Calculated results with some random noise added

approximate r2SCAN gives the +2 state of Mn_i in Ga2O3 (C2/m) (β-phase, unpaired electrons: 5) a migration energy (along [0 1 0]) of 0.81 eV.

approximate r2SCAN predicts that vacancy-mediated Ge diffusion in Pt (Fm-3m) (fcc, on Pt's site, paired with a vacancy of Pt) has a migration barrier (in all three dimensions) of 1.06 eV.

approximate r2SCAN predicts that interstitial gallium diffusion in AlAs (F-43m) (zinc-blende, charge +1) has a hopping barrier for long-range diffusion (in all three dimensions) of 1.66 eV.

approximate r2SCAN predicts that Si-site Te with an adjacent Si vacancy carrying total charge 0 in 3C-SiC (remark: r2SCAN's barrier changed by +0.47 eV from the smaller supercell to the larger, so it may not be converged in the cell's size; The program warned of excitonic_instability at the lowest form or on the highest hop, so an electronic state may not be the lowest; At the highest saddle the closed shell isn't the lowest electronic state) has a migration enthalpy (in all three dimensions) of 5.19 eV.

approximate r2SCAN predicts that substitutional Ga on the Sn sublattice diffusing with a Sn vacancy carrying total charge -5 in rutile SnO2 (remark: r2SCAN's barrier changed by -0.32 eV from the smaller supercell to the larger, so it may not be converged in the cell's size; The guest and the vacancy have formal charges of one sign, so they may repel, and be kept together only by the definition) has a migration barrier (along [0 0 1]) of 1.84 eV.

approximate HSE06 gives Ge_i in charge state +4 in Al2O3 (C2/m) (θ-phase) (remark: In r2SCAN a form with the displaced host atom further from the guest, or the host further rearranged, lies up to 0.2 eV below the lowest compact form) a migration barrier (along [0 1 0]) of 1.2 eV.

approximate r2SCAN gives Si in interstitial configuration in the +2 charge state in rhombohedral LiTaO3 a diffusion barrier (in all three dimensions) of 3.22 eV.

approximate r2SCAN predicts that the In interstitial [+3] in ZnSe (zinc-blende) has an energy barrier for diffusion (excluding formation) (in all three dimensions) of 2.08 eV.

approximate r2SCAN gives vacancy-assisted In on Zn sites (with V_Zn) with charge -1 in ZnTe (zinc-blende) a rate-limiting migration barrier (in all three dimensions) of 1.5 eV.

approximate HSE06 predicts that the +1 state of Li in interstitial configuration in ZrSiO4 (zircon-type) has a migration barrier (along [0 0 1]) of 0.74 eV.

approximate r2SCAN gives Ru on interstitial sites, q = +1 in BN (hexagonal, unpaired electrons: 1) (remark: If the spin changes on the way, to 3 unpaired electrons, the barrier in r2SCAN could be as low as 1.15 eV; If the spin changes on the way, to 3 unpaired electrons, the barrier in HSE06 could be as low as 1.23 eV) an energy barrier for diffusion (excluding formation) (within the (0 0 1) plane) of 1.1 eV.

approximate r2SCAN gives the Pd_Nb–V_Nb complex in Nb (bcc) a migration barrier (in all three dimensions) of 1.19 eV.

approximate r2SCAN gives interstitial Al in the +3 charge state in zinc-blende BAs a kinetic barrier to long-range diffusion (in all three dimensions) of 1.94 eV.

approximate HSE06 gives the +3 state of interstitial Au atoms in TiO2 (anatase) an activation energy for migration (in all three dimensions) of 1.41 eV.

approximate r2SCAN predicts that interstitial H diffusion in Al (Fm-3m) (fcc) has an energy barrier for diffusion (excluding formation) (in all three dimensions) of 0.01 eV.